Machine-learning estimates, not calculations

[ML-estimated HSE06] 4H-SiC, Cd on Si's site next to a vacancy of Si: pair binding energy for a Fermi level at mid-gap = 0.26 eV
[ML-predicted HSE06] zinc-blende GaP, Li_Ga substitution paired with a Ni_i interstitial: complex binding energy for total charge -2 = 0.49 eV
[estimated HSE06] 2H-MoS2 (P63/mmc), N atom occupying a S site next to a vacant S site: reaction energy gain for N_S(0) + v_S(0) + h⁺ → N_S–v_S(+1) = 0.76 eV
[ML-estimated HSE06] BN (F-43m), C on N's site next to Mg on B's site: neutral binding energy = 1.14 eV
[surrogate HSE06] anatase TiO2 (I41/amd), complex of the Mn interstitial and La at a site normally held by Ti at nearest-neighbour separation: stabilization energy of the pair in La_Ti(-1) + Mn_i(+4) → La_Ti–Mn_i(+3) = 0.5 eV
[estimated HSE06] zinc-blende CdTe (F-43m), complex of a Na_Cd substitution and substitutional phosphorus on the tellurium sublattice: binding energy (Fermi level at mid-gap) = -0.15 eV
[ML-HSE06] cuprite Cu2O, Lu on Cu's site next to interstitial H: charge-neutral pair binding energy = 0.78 eV
[ML-predicted HSE06] rutile SnO2, Fe on Sn's site next to Sb on Sn's site: binding energy evaluated at mid-gap = 0.11 eV
[ML-estimated HSE06] α-quartz SiO2, Sb on Si's site next to interstitial K: neutral binding energy = 4.46 eV
[ML-HSE06] β-Ga2O3, Li_Ga-Sr_Ga complex: binding energy when E_F lies at the host's own trapped hole's level = 1.54 eV
[ML-estimated HSE06] CaF2 (Fm-3m), Li at an interstitial site immediately neighbouring the F_i defect: energy gain upon F_i(0) + Li_i(+1) → F_i–Li_i(+1) = 0.17 eV
[ML-HSE06] zircon, ZrSiO4, arsenic at an oxygen site next to an Y_Si substitution: binding energy associated with As_O(-1) + Y_Si(-1) → As_O–Y_Si(-2) = -0.31 eV
[surrogate HSE06] θ-Al2O3, boron at an aluminum site paired with a manganese atom at an interstitial site: binding energy (positive if they attract) (B_Al(0) + Mn_i(+3) → B_Al–Mn_i(+3)) = 1.14 eV
[ML-HSE06] monoclinic HfO2 (P21/c), Cu_i defect next to one Fe atom in an interstitial position: energy lowering upon pairing, Cu_i(-1) + Fe_i(-2) → Cu_i–Fe_i(-3) = 0.4 eV
[ML-estimated HSE06] tetragonal SrTiO3 (I4/mcm), complex of Mo occupying one Ti site and P occupying one O site at nearest-neighbour separation: association energy for Mo_Ti(0) + P_O(-1) → Mo_Ti–P_O(-1) = 0.25 eV
[ML-estimated HSE06] Hf0.5Zr0.5O2 in hafnia's polar orthorhombic form, with Hf and Zr in alternate (001) planes, 1NN complex of the Si_Hf substitutional defect with one Cu atom in an interstitial position: binding energy of the pair in charge state +3 = 0.81 eV
[estimated HSE06] B1 MgO, complex of Ca on the Mg site and Sn on the Mg site: binding energy when E_F lies at the valence band's top = -0.04 eV
[ML-estimated HSE06] zinc-blende GaAs, complex of substitutional selenium on the arsenic sublattice and a copper interstitial: stabilization energy of the pair in Se_As(+1) + Cu_i(+1) → Se_As–Cu_i(+2) = -0.3 eV
[ML-HSE06] rutile GeO2, Li at an interstitial site as a nearest neighbour of substitutional Sn on the Ge site: binding energy (attraction positive) for Sn_Ge(0) + Li_i(+1) → Sn_Ge–Li_i(+1) = 0.03 eV
[ML-HSE06] monoclinic ZrO2 (P21/c), complex of the Al-on-Zr substitution and a vacancy on the Zr sublattice at nearest-neighbour separation: E_B (neutral) = 1.09 eV
[surrogate HSE06 hybrid DFT] cubic In2O3, pair made of an In vacancy defect and an interstitial vanadium atom: binding energy of the complex for neutral defects (positive = bound) = 5.83 eV
[ML-estimated HSE06] cubic diamond (C), 1NN complex of Sn occupying one C site with the Ag_C substitutional defect: pair binding energy (Ag_C(-2) + Sn_C(0) → Ag_C–Sn_C(-2)) = 1.4 eV
[estimated HSE06] germanium, Cr interstitial immediately neighbouring the B_Ge substitutional defect: binding energy (positive if they attract) (Fermi level at mid-gap) = 0.44 eV
[ML-estimated HSE06] CuAu-type InGaAs2, vacancy of In next to interstitial N, an ordered alloy: binding energy at E_F = the conduction band's bottom = 1.39 eV